# Estimates from a network trained on simulations for known or invented materials

[ML-r²SCAN] Y5Sc3S8 (space group R-3m) (remark: without LO-TO splitting): maximum zone-center phonon frequency (no LO-TO splitting) = 336 1/cm
[ML-r²SCAN] NiSe₄ (space group C2/c, #15) (remark: without LO-TO splitting): maximum zone-center phonon frequency (no LO-TO splitting) = 291 1/cm
[ML-r2SCAN+rVV10] MgBeTe₂ (space group I-42d, #122) (remark: without LO-TO splitting): maximum zone-center phonon frequency (no LO-TO splitting) = 446 1/cm
[ML-r²SCAN] Gd₅Hf₄Co₂O₁₃ (space group R-3m, #166) (remark: without LO-TO splitting): maximum zone-center phonon frequency (no LO-TO splitting) = 661 1/cm
[ML-r²SCAN] CaZr(BO₃)₂ (space group C2/c, #15) (remark: without LO-TO splitting): maximum zone-center phonon frequency (no LO-TO splitting) = 1256 1/cm
[ML-r²SCAN] BiHgO(PO₄) (space group P2₁/c, #14) (remark: without LO-TO splitting): maximum zone-center phonon frequency (no LO-TO splitting) = 1043 1/cm
[ML-r2SCAN+rVV10] LiLuTe2Pb2S2 (space group P-4m2) (remark: without LO-TO splitting): maximum zone-center phonon frequency (no LO-TO splitting) = 304 1/cm
[ML-r2SCAN+rVV10] La₇Sm₇Se₂₀ (space group I-4, #82) (remark: without LO-TO splitting): maximum zone-center phonon frequency (no LO-TO splitting) = 193 1/cm
[ML-r2SCAN+rVV10] Tl₇Te₅ (space group P422, #89) (remark: without LO-TO splitting): maximum zone-center phonon frequency (no LO-TO splitting) = 132 1/cm
[ML-r²SCAN] Rh₃Al₂Sn₂ (space group Immm, #71) (remark: without LO-TO splitting): maximum zone-center phonon frequency (no LO-TO splitting) = 347 1/cm
[ML-r2SCAN+rVV10] As₂Se₂S (space group R-3m, #166) (remark: without LO-TO splitting): maximum zone-center phonon frequency (no LO-TO splitting) = 280 1/cm
[ML-r²SCAN] MgCd₃Hg₄S₈ (space group Cm, #8) (remark: without LO-TO splitting): maximum zone-center phonon frequency (no LO-TO splitting) = 339 1/cm